Estimated by a model fitted to DFT

Calculations on ZnAl₂Te₄(100) [I4̄] covered by Ba₂In₂O₅(100) [Ima2] with ML-predicted r2SCAN+rVV10 yield a work of separation (WoS) of 1.83 J/m^2. Calculations on Pd(001)/rock salt-structured ScN(001) with ML-predicted r2SCAN+rVV10 (remark: this method failed its lab check) yield an interfacial cleavage energy of 2.07 J/m^2. Calculations on Rb₂P₃(111) [Fmmm] covered by Hf₂Si(101) [I4/mcm] with ML-predicted r2SCAN+rVV10 (remark: this method failed a lab check: work of separation) yield a work of separation (WoS) of 1.31 J/m^2. Calculations on FePt(001) [P4/mmm] covered by Zr₅Si₃(0001) [P6₃/mcm] with ML-predicted r2SCAN+rVV10 yield a work of separation (WoS) of 4.41 J/m^2. Calculations on Co(101̄0) [P6₃/mmc] covered by HfN(100) [Fm3̄m] with ML-predicted r2SCAN+rVV10 yield a work of separation (WoS) of 3.3 J/m^2. Calculations on GaS(0001) [P6₃/mmc] covered by TaSb₂(001) [C2/m] with ML-predicted r2SCAN+rVV10 (remark: this method failed a lab check: work of separation) yield a work of separation (WoS) of 0.78 J/m^2. Calculations on Pbcn FeAl3Si2(110) on P4/mmm CuAu(101) with ML-predicted r2SCAN+rVV10 yield a work of separation (WoS) of 2.61 J/m^2. Calculations on PdHg(111) [P4/mmm] covered by CuSe₂(101) [Pnnm] with ML-predicted r2SCAN+rVV10 yield a work of separation (WoS) of 1.38 J/m^2. Calculations on InF₃(0001) [R3̄c] covered by LuIr₂(111) [Fd3̄m] with ML-predicted r2SCAN+rVV10 (remark: this method failed a lab check: work of separation) yield a work of separation (WoS) of 2.64 J/m^2. With ML-predicted r2SCAN+rVV10, we obtain for Fm-3m Pt(100) on Pm-3m FeNi3(100) a work of separation (WoS) of 5.33 J/m^2. With ML-predicted r2SCAN+rVV10, we obtain for P-421c Pd4S(110) on Cmce P(010) (remark: this method failed a lab check: work of separation) a work of separation (WoS) of 2.36 J/m^2. Calculations on TaB₂(101̄2) [P6/mmm] covered by HoHg(110) [Pm3̄m] with ML-predicted r2SCAN+rVV10 yield a work of separation (WoS) of 3.13 J/m^2. With ML-predicted r2SCAN+rVV10, we obtain for Fm-3m LaH2(111) on P4/nmm LaSF(001) (remark: this method failed a lab check: work of separation) a work of separation (WoS) of 1.09 J/m^2. With ML-predicted r2SCAN+rVV10, we obtain for NbIr₃(100) [Pm3̄m] covered by CrO₂(100) [P4₂/mnm] a work of separation (WoS) of 2.9 J/m^2. With ML-predicted r2SCAN+rVV10, we obtain for InP(110) [F4̄3m] covered by ScAl₃(100) [Pm3̄m] (remark: this method failed a lab check: work of separation) a work of separation (WoS) of 1.38 J/m^2. With ML-predicted r2SCAN+rVV10, we obtain for P63/mmc Nb4AlC3(0001) on P42/mnm MoO2(101) a work of separation (WoS) of 3.68 J/m^2.